crystal & symmetry & theory & result \\
\hline
Li3As & P63/mmc & ML-HSE06 & electronic permittivity 6.54 \\
CaLaFeSnO6 & P21 & ML-HSE06, on the structure from r²SCAN+U & electronic permittivity 4.43 \\
Ba8LaSc3Co4O20 & P21 & ML-HSE06 & electronic permittivity 4.25 \\
TlEr2W2O8(PO4) & C2/c & ML-PBE0 & electronic permittivity 3.55 \\
SrH4P2O6 & P-1 & ML-HSE06 & electronic permittivity 2.43 \\
kieserite-type NiSeO4·H2O & - & ML-HSE06 & electronic permittivity 2.94 \\
LiYSe2 & R-3m & ML-r²SCAN & electronic permittivity 5.99 \\
TlNa3Ta4O12 & Im-3m & ML-r²SCAN & electronic permittivity by r2SCAN 5.42 \\
SrCaGa2Si2N6 & P1 & ML-r²SCAN & electronic permittivity by r2SCAN 4.79 \\
MgBeSiB5 & P-1 & ML-r²SCAN & electronic permittivity 9.7 \\
Rb2SnBr6 & Fm-3m & ML-HSE06 & electronic permittivity 3.26 \\
Li2WO4·H2O & Pna21 & ML-HSE06 & electronic permittivity 2.45 \\
NaCuZrSe3 & Cmcm & ML-r²SCAN & electronic permittivity 9.8 \\
KGd2CuS4 & Cmcm & ML-r²SCAN & electronic permittivity 5.99 \\
Ti4Mn4Cu3PdO24 & Cm & ML-r²SCAN+U and HSE06 & electronic permittivity 7.04 \\
FeTiSnO6 & P21 & ML-HSE06 & electronic permittivity 6.47 \\
CaGaTaO5 & C2/c & ML-HSE06 & electronic permittivity 3.65 \\
Sr8Bi3SbTe2 & P1 & ML-r²SCAN & electronic permittivity 8.4 \\
CuInSn2SiN4 & P21/c & ML-HSE06 & electronic permittivity 7.43 \\
GdVO4 & I41/a & ML-HSE06, on the structure from r²SCAN & electronic permittivity 4.42 \\
NdYO3 & Imma & ML-HSE06 & electronic permittivity 3.91 \\
Mg6InTcO9 & Pm & ML-HSE06 & electronic permittivity 3.99 \\
La2GaN3 & Cmc21 & ML-HSE06 & electronic permittivity 6.72 \\
AgC4N3 & Ima2 & ML-r²SCAN and r²SCAN+rVV10 & electronic permittivity 3.29 \\
ScBiO3 & P4/nmm & ML-r²SCAN & electronic permittivity by r2SCAN 5.74 \\
CsAgSb2Cl8 & P-1 & ML-r²SCAN & electronic permittivity by r2SCAN 3.61 \\
Li2SiSnTe2As2 & Pca21 & ML-r²SCAN & electronic permittivity by r2SCAN 7.98 \\
NaGa(PO4)F & P1 & ML-r²SCAN & electronic permittivity 2.61 \\
CsLuSi4Te10 & I-4 & ML-r²SCAN & electronic permittivity by r2SCAN 5.71 \\
Cs3SnSe3 & C2/c & ML-r²SCAN & electronic permittivity by r2SCAN 4.24 \\
CsRbTiS3 & C2/m & ML-r²SCAN & electronic permittivity by r2SCAN 3.88 \\
HgSe2 & P-421m & ML-r²SCAN & electronic permittivity by r2SCAN 9.4 \\